Output of a DFT surrogate for real and hypothetical materials

Q: What does ML-r2SCAN with HSE06 band edges give for nitrogen substituting for oxygen (N_{O}) in scandium orthoaluminate (ScAlO₃) [#62] (remark: further charges may be stable)?
A: The acceptor level (−1/0) above E_v is 2.2 eV.

Task: estimate the ML-r2SCAN with HSE06 band edges result for antisite zinc on the yttrium sublattice (Zn_{Y}) in Y₂ZnSe₄ [#227] (remark: further charges may be stable).
Answer: acceptor level (−1/0) above E_v 0.3 eV

Task: estimate the ML-r2SCAN with HSE06 band edges result for antisite gallium on the nitrogen sublattice (Ga_{N}) in Ga₇YN₈ [#8] (remark: further charges may be stable).
Answer: acceptor level (−1/0) above E_v 2.3 eV

Q: What does ML-r2SCAN+rVV10 with HSE06 band edges give for carbon substituting for bismuth (C_{Bi}) in anti-K2NiF4-type Bi₂Ca₄O (remark: further charges may be stable)?
A: The acceptor level (−1/0) above E_v is 0.2 eV.

Q: What does ML-hybrid DFT (HSE06) give for palladium substituting for beryllium (Pd_{Be}) in beryllium dichloride (BeCl₂) [#72] (remark: further charges may be stable)?
A: The acceptor level (−1/0) above E_v is 4.4 eV.

Q: What does ML-hybrid DFT (HSE06) give for Co on Zn's site in Zn4SeS3 [R3m] (remark: further charges may be stable)?
A: The acceptor level (−1/0) above E_v is 2.4 eV.

Task: estimate the ML-r2SCAN with HSE06 band edges result for Si on N's site in ZnCN2 [I-42d] (remark: further charges may be stable).
Answer: acceptor level (−1/0) above E_v 2.9 eV

Q: What does ML-hybrid DFT (HSE06) give for fluorine substituting for sulfur (F_{S}) in AgLaSrSe₂S [#63] (remark: further charges may be stable)?
A: The acceptor level (−1/0) above E_v is 2.0 eV.

Q: What does ML-r2SCAN+rVV10 with HSE06 band edges give for germanium substituting for phosphorus (Ge_{P}) in Mg₂BaP₂ [#164] (remark: further charges may be stable)?
A: The acceptor level (−1/0) above E_v is 0.8 eV.

Task: estimate the ML-hybrid DFT (HSE06) result for N on S's site in IrSbS [Pbca] (remark: further charges may be stable).
Answer: acceptor level (−1/0) above E_v 0.6 eV

Q: What does ML-DD-RSH-CAM give for N on Zn's site in Zn2ScPN4 [I-4] (remark: further charges may be stable)?
A: The acceptor level (−1/0) above E_v is 2.5 eV.

Task: estimate the ML-hybrid DFT (HSE06) result for carbon substituting for oxygen (C_{O}) in Cs₃YP₂O₈ [#4] (remark: further charges may be stable).
Answer: acceptor level (−1/0) above E_v 4.1 eV

Q: What does ML-hybrid DFT (HSE06) give for boron substituting for carbon (B_{C}) in Al₅C₃N [#194] (remark: further charges may be stable)?
A: The acceptor level (−1/0) above E_v is 0.2 eV.

Q: What does ML-hybrid DFT (HSE06) give for fluorine substituting for oxygen (F_{O}) in ordered Ge₀.₅Si₀.₅O₂ [#152] (remark: further charges may be stable)?
A: The acceptor level (−1/0) above E_v is 4.6 eV.

Q: What does ML-hybrid DFT (HSE06) give for Cu on Zn's site in Cu2ZnGeSe4 [I-4] (remark: further charges may be stable)?
A: The acceptor level (−1/0) above E_v is 0.1 eV.

Task: estimate the ML-r2SCAN with HSE06 band edges result for N on O's site in Mg5CdO6 [C2/m] (remark: further charges may be stable).
Answer: acceptor level (−1/0) above E_v 1.9 eV

Task: estimate the ML-r2SCAN+rVV10 with HSE06 band edges result for the sulfur vacancy (V_{S}) in CdNa₂S₂ [#72] (remark: further charges may be stable).
Answer: acceptor level (−1/0) above E_v 3.0 eV

Task: estimate the ML-r2SCAN with HSE06 band edges result for Ti on Cu's site in LiCuO [I4/mmm] (remark: further charges may be stable).
Answer: acceptor level (−1/0) above E_v 2.2 eV

Task: estimate the ML-r2SCAN with HSE06 band edges result for antisite potassium on the calcium sublattice (K_{Ca}) in KCa₄B₃O₉ [#40] (remark: further charges may be stable).
Answer: acceptor level (−1/0) above E_v 1.4 eV

Q: What does ML-r2SCAN with HSE06 band edges give for C on O's site in YGaTeO6 [Pc] (remark: further charges may be stable)?
A: The acceptor level (−1/0) above E_v is 3.6 eV.

Q: What does ML-r2SCAN+rVV10 with HSE06 band edges give for magnesium substituting for aluminum (Mg_{Al}) in Al₂InAs₃ [#9] (remark: further charges may be stable)?
A: The acceptor level (−1/0) above E_v is 0.0 eV.

Task: estimate the ML-hybrid DFT (HSE06) result for chromium substituting for aluminum (Cr_{Al}) in ordered Ga₀.₇₅Al₀.₂₅P [#215] (remark: further charges may be stable).
Answer: acceptor level (−1/0) above E_v 1.1 eV

Task: estimate the ML-DD-RSH-CAM result for nitrogen substituting for oxygen (N_{O}) in TiO₄C [#69] (remark: further charges may be stable).
Answer: acceptor level (−1/0) above E_v 3.1 eV

Q: What does ML-hybrid DFT (HSE06) give for lithium substituting for cadmium (Li_{Cd}) in ordered Cd₀.₅Zn₀.₅Te [#115] (remark: further charges may be stable)?
A: The acceptor level (−1/0) above E_v is 0.0 eV.

Task: estimate the ML-r2SCAN with HSE06 band edges result for nitrogen substituting for tellurium (N_{Te}) in Ca₃TeS₂ [#164] (remark: further charges may be stable).
Answer: acceptor level (−1/0) above E_v 0.5 eV

Q: What does ML-DD-RSH-CAM give for Ba on La's site in LaOF [R-3m] (remark: further charges may be stable)?
A: The acceptor level (−1/0) above E_v is 2.1 eV.

Q: What does ML-hybrid DFT (HSE06) give for the hydrogen vacancy (V_{H}) in MgMoO₄·H₂O [#2] (remark: further charges may be stable)?
A: The acceptor level (−1/0) above E_v is 2.3 eV.

Task: estimate the ML-r2SCAN with HSE06 band edges result for N on O's site in Y2W3O12 [Pbcn] (remark: further charges may be stable).
Answer: acceptor level (−1/0) above E_v 2.8 eV

Task: estimate the ML-r2SCAN+rVV10 with HSE06 band edges result for indium substituting for tin (In_{Sn}) in stannic sulfide (SnS₂) [#186] (remark: further charges may be stable).
Answer: acceptor level (−1/0) above E_v 0.7 eV

Q: What does ML-hybrid DFT (HSE06) give for the chlorine vacancy (V_{Cl}) in actinium oxychloride (AcOCl) [#129] (remark: further charges may be stable)?
A: The acceptor level (−1/0) above E_v is 5.4 eV.

Q: What does ML-hybrid DFT (HSE06) give for antisite vanadium on the indium sublattice in indium orthovanadate (InVO₄) [#141] (remark: further charges may be stable)?
A: The acceptor level (−1/0) above E_v is 3.8 eV.